Estimates, from a fitted model

compound | ML-estimated fundamental gap [electronvolts]
CaAl2B2O7 is 6.8
Ca4Ga4GeSe12 is 2.5
CsLaCdTe0.75Se2.25 is 2.5
Ho0.4B0.6N is 3.4
In0.8CuB0.2Se2 is 1.3
Al0.01Co0.99F2 is 5.6
Rb2SnBr5.8I0.2 is 2.6
LiBr0.85I0.15 is 6.6
Pb2PdF6 is 2.9
Cd0.88Cu0.12S (P63mc, #186) is 2.0
GeSe4Zn2 is 2.1
Rb9Nd3ZnCl20 is 5.9
Mg2Ge0.7Si0.3 is 0.71
Tl2RuBr6 is 1.4
CsEuZn3SbAs2 is 0.62
SnBrF (P4/nmm, #129) is 3.5
Cs2NaRh(CN)6 is 6.2
Ni0.1Gd3GaCo0.9S7 is 1.7
Li1.6K0.4SiO3 is 7.4
K4Zr3S15 is 2.4
P3Te is 1.0
Cs2WSe4 (Fd-3m, #227) is 2.1
Rb0.99K0.01Fe2O4 (Fd-3m) is 1.4
Ta3O4 is 0.19
HfS0.7Se1.3 is 1.4
Al4Cr3N7 is 2.4
Fe0.368Cu0.552O is 1.2
BaSr0.9Ga0.1Ag2P2 is 1.1
AgScV1.6As0.4O7 is 2.4
Bi2Mn2Se2O3 is 0.9
RbNb3Si2O12 is 3.8
Mg4Al2Te3Se4 is 2.9